Predictions of a model fitted to DFT for materials that may not exist (not simulated directly).

With ML-r²SCAN+rVV10, we obtain for C17H16O2 [P-1] a shear modulus μ of 5 GPa.
With ML-r²SCAN+rVV10, we obtain for GaNaS5Sr3 [P2_12_12_1, orthorhombic] a shear modulus μ of 29 GPa.
With ML-r2SCAN meta-GGA, we obtain for Sc3Zr4TaN8 [R-3m] a shear modulus μ of 174 GPa.
Calculations on CuSe7SnTb3 [P6_3, hexagonal] with ML-r2SCAN meta-GGA yield a shear modulus μ of 25 GPa.